Machine-learning estimates for possibly hypothetical materials.

[ML-r2SCAN with HSE06 band edges] YCuO2 (P63/mmc), Mg on Y's site, in the growth that favours it most (remark: further charges may be stable): formation energy at the VBM for charge state 0 = 1.49 eV
[ML-r2SCAN+rVV10 with HSE06 band edges] Ge1 Te1 (R3m), F_Te defect, in the growth that favours it most (remark: further charges may be stable): formation energy at the VBM for charge state 0 = 1.91 eV
[ML-r2SCAN+rVV10 with HSE06 band edges] In2 Na2 S3 Se1 (P-3m1), F_S defect, in the growth that favours it most (remark: further charges may be stable): formation energy at the VBM for charge state 0 = 1.21 eV
[ML-r2SCAN with HSE06 band edges] S4 Sc2 Zn1 (Fd-3m), Ag_Zn defect, in the growth that favours it most (remark: further charges may be stable): formation energy at the VBM for charge state 0 = 1.09 eV
[ML-r2SCAN with HSE06 band edges] Cu2HgGeSeS3 (Cm), Ag on Cu's site, in the growth that favours it most (remark: further charges may be stable): formation energy at the VBM for charge state 0 = 0.25 eV
[ML-r2SCAN with HSE06 band edges] N1 O1 S2 Y3 (C2/m), Mg_Y defect, in the growth that favours it most (remark: further charges may be stable): formation energy at the VBM for charge state 0 = 2.47 eV
[ML-r2SCAN with HSE06 band edges] CuGa3As2Se2 (P-4m2), F on Se's site, in the growth that favours it most (remark: further charges may be stable): formation energy at the VBM for charge state 0 = 2.18 eV
[ML-r2SCAN with HSE06 band edges] Ge1 Li4 O4 (Cmcm), H_i defect, in the growth that favours it most (remark: further charges may be stable): formation energy at the VBM for charge state 0 = 3.06 eV
[ML-r2SCAN+rVV10 with HSE06 band edges] Cs2 Pd3 Se4 (Fddd), Ge_Se defect, in the growth that favours it most (remark: further charges may be stable): formation energy at the VBM for charge state 0 = 1.42 eV
[ML-r2SCAN+rVV10 with HSE06 band edges] Cs1 Na1 Te1 (P4/nmm), N_Te defect, in the growth that favours it most (remark: further charges may be stable): formation energy at the VBM for charge state 0 = 2.69 eV
[ML-r2SCAN+rVV10 with HSE06 band edges] As2Se3 (P21/c), Se on As's site, in the growth that favours it most (remark: further charges may be stable): formation energy at the VBM for charge state 0 = 0.87 eV
[ML-r2SCAN with HSE06 band edges] Cu2 S2 Se1 Si1 (Imm2), As_Se defect, in the growth that favours it most (remark: further charges may be stable): formation energy at the VBM for charge state 0 = 0.94 eV
[ML-r2SCAN with HSE06 band edges] Li4 Na1 O5 Ta1 (C2/m), Na_Li defect, in the growth that favours it most (remark: further charges may be stable): formation energy at the VBM for charge state 0 = 0.46 eV
[ML-r2SCAN with HSE06 band edges] Be1 S4 Zn3 (P-43m), In_Be defect, in the growth that favours it most (remark: further charges may be stable): formation energy at the VBM for charge state 0 = 1.95 eV
[ML-r2SCAN with HSE06 band edges] Bi2 O2 Se3 Sr2 (C2/m), Pr_Bi defect, in the growth that favours it most (remark: further charges may be stable): formation energy at the VBM for charge state 0 = 0.26 eV
[ML-r2SCAN with HSE06 band edges] Ba1 Ge1 O9 Si3 (P-6c2), Pr_Ba defect, in the growth that favours it most (remark: further charges may be stable): formation energy at the VBM for charge state 0 = 2.46 eV
[ML-r2SCAN with HSE06 band edges] Ag1 Ga1 S4 Zn2 (I-42m), v_S defect, in the growth that favours it most (remark: further charges may be stable): formation energy at the VBM for charge state 0 = 2.16 eV
[ML-r2SCAN+rVV10 with HSE06 band edges] Al1 Sb1 Te1 Zn1 (R3m), Si_Al defect, in the growth that favours it most (remark: further charges may be stable): formation energy at the VBM for charge state 0 = 1.71 eV
[ML-r2SCAN with HSE06 band edges] Cd1 P2 (P43212), H_i defect, in the growth that favours it most (remark: further charges may be stable): formation energy at the VBM for charge state 0 = 2.24 eV
[ML-r2SCAN+rVV10 with HSE06 band edges] Ag2 Cd1 O3 S1 Sn1 (Cm), Li_Cd defect, in the growth that favours it most (remark: further charges may be stable): formation energy at the VBM for charge state 0 = 1.16 eV
[ML-r2SCAN+rVV10 with HSE06 band edges] Mg1 Te8 Zn7 (F-43m), Al_Mg defect, in the growth that favours it most (remark: further charges may be stable): formation energy at the VBM for charge state 0 = 1.17 eV
[ML-r2SCAN with HSE06 band edges] Ca3Ga2P4 (C2/c), interstitial P, in the growth that favours it most (remark: further charges may be stable): formation energy at the VBM for charge state 0 = 1.59 eV
[ML-r2SCAN with HSE06 band edges] Ca3WO6 (R-3), N on O's site, in the growth that favours it most (remark: further charges may be stable): formation energy at the VBM for charge state 0 = 2.64 eV
[ML-r2SCAN+rVV10 with HSE06 band edges] Cr1 Cu6 Nb1 Te8 (P-42m), Ir_Cu defect, in the growth that favours it most (remark: further charges may be stable): formation energy at the VBM for charge state 0 = 1.50 eV
[ML-r2SCAN with HSE06 band edges] Cd1 O1 (Fm-3m), Te_O defect, in the growth that favours it most (remark: further charges may be stable): formation energy at the VBM for charge state 0 = 2.87 eV
[ML-r2SCAN with HSE06 band edges] Ca2 O4 Si1 (Pnma), N_O defect, in the growth that favours it most (remark: further charges may be stable): formation energy at the VBM for charge state 0 = 2.18 eV
[ML-r2SCAN+rVV10 with HSE06 band edges] Li1 Se2 Tl1 (Pna21), Mg_Tl defect, in the growth that favours it most (remark: further charges may be stable): formation energy at the VBM for charge state 0 = 1.07 eV
[ML-r2SCAN with HSE06 band edges] Lu1 O6 Ra2 Ta1 (Fm-3m), Lu_O defect, in the growth that favours it most (remark: further charges may be stable): formation energy at the VBM for charge state 0 = 6.08 eV
[ML-r2SCAN with HSE06 band edges] ZnP2O6 (C2/c), Dy on Zn's site, in the growth that favours it most (remark: further charges may be stable): formation energy at the VBM for charge state 0 = 3.33 eV
[ML-r2SCAN with HSE06 band edges] Lu1 O4 V1 (I41/a), Br_O defect, in the growth that favours it most (remark: further charges may be stable): formation energy at the VBM for charge state 0 = 2.35 eV
[ML-r2SCAN+rVV10 with HSE06 band edges] Cu1 Ge1 La3 Se7 (P63), F_Se defect, in the growth that favours it most (remark: further charges may be stable): formation energy at the VBM for charge state 0 = 1.93 eV
[ML-r2SCAN with HSE06 band edges] O6 Sc2 W1 (P42/mnm), N_O defect, in the growth that favours it most (remark: further charges may be stable): formation energy at the VBM for charge state 0 = 3.21 eV